All values below are estimates from a machine-learned model of what the named method would give, not calculations or measurements. Some random noise has been added.

The relaxed film-substrate work of separation for a layer of RuAl(110) on a substrate of YB2(10-11) with 4.2e14 atoms/cm² of O sandwiched between them (remark: not checked against measurements), according to ML-estimated DFT-r2SCAN, is 1.9 J m-2.
When PtCoO2(01-12) coated with Nb(110), with 0.22 ML of B at the boundary (remark: not checked against measurements) is treated with ML-estimated DFT-r2SCAN, the relaxed separation energy per unit area is about 3.6 J m-2.
Based on ML-estimated r2SCAN+rVV10, the relaxed separation work (lower of the values for leaving the impurity on the film or on the substrate) for an interface holding 4.2e14 S atoms per square centimetre between Co(0001) and Ti-ended Ti5Si3(0001) (remark: this method has passed no lab check, and failed one on pairs that react) is estimated at 2.31 J m-2.
The short answer is that the ML-estimated r2SCAN+rVV10 work of separation (relaxed separated slabs minus the joined interface, per unit area, with the impurity on its preferred side) for the Cu(111)/TaN-ended ε-TaN-structured TaN(11-21) stack with 8.6e14 Al atoms per square centimetre between the layers (remark: this method has passed no lab check, and failed one on pairs that react) is 3.21 J m-2.
The ML-estimated r2SCAN+rVV10 relaxed work of separation (cost per unit area of detaching the film, with the impurity on the more favourable face) for In(101) on RuSi(110) with C at a coverage of 1.09 ML between them (remark: this method has passed no lab check, and failed one on pairs that react) is 1.3 J m-2.
For an overlayer of Ag(111) on tetragonal zirconia-structured ZrO2(001) with S at a dose of 8.5e14 cm^-2 at the buried interface (remark: not checked against measurements), we find the ML-estimated DFT-r2SCAN work of separation to be about 0.1 J m-2.
With ML-estimated r2SCAN+rVV10, the impurity-modified work of separation for NiAl(110) on LaAlO3(10-10) with 10.0 H atoms per square nanometre trapped beneath the film (remark: this method failed a lab check: a work of adhesion's change between two substrates) is 0.8 J m-2.
For reference, the ML-estimated r2SCAN+rVV10 relaxed film-substrate work of separation for Nb(110) on BaO-ended BaTiO3(001) with 9.5 Cl atoms per square nanometre between them (remark: this method failed a lab check: a work of adhesion's change between two substrates) is 0.72 J m-2.
The ML-estimated DFT-r2SCAN value of the film-substrate work of separation (including relaxation, with the impurity remaining on the surface where it is more stable) for Ag(111) on YB6(111) with Cl at a dose of 8.1e14 cm^-2 between them (remark: not checked against measurements) is 0.38 J m-2.
